Short answer: ML-estimated mean atomic volume of LaInPt2 is 21.7 Å³ per atom.
Short answer: ML-estimated formation enthalpy of monoclinic S2N6 (P2_1/c) is 0.66 eV atom⁻¹.
Short answer: ML-estimated fundamental band gap of Cl1.97CsI1.03Sn is 1.7 eV.
Short answer: ML-estimated lattice contribution to the thermal conductivity of LaFeN is 5.7 W/m·K.
Short answer: ML-estimated static dielectric constant ε_s of Ca4ErAl3O10 is 12.2.
Short answer: ML-estimated Debye temperature of Ta4Pd3Se16 is 194 K.
Short answer: ML-estimated modulus of elasticity of Ti5.4Zr0.6AlSiC4 is 330 GPa.
Short answer: ML-estimated lattice contribution to the thermal conductivity of FeSb2In is 1.6 W/m·K.
Short answer: ML-estimated fundamental band gap of AgTmS2 is 2.5 eV.
Short answer: ML-estimated Debye temperature of cubic Co1.85CrFe0.15Ga (F-43m) is 389 K.
Short answer: ML-estimated C11 of cubic LaTi12Ru4 (Im-3) is 220 GPa.
Short answer: ML-estimated C11 of Nd0.03Ti0.97 is 180 GPa.
Short answer: ML-estimated highest phonon frequency of Eu2H3Cl is 809 cm⁻¹.
Short answer: ML-estimated fundamental band gap of Zn0.87Mn0.13O is 3.2 eV.
Short answer: ML-estimated Debye temperature of Sr3MnRhO6 is 410 K.
Short answer: ML-estimated mean atomic volume of Cs2Mn3C3.6Sn8.4O18 is 19.68 Å³ per atom.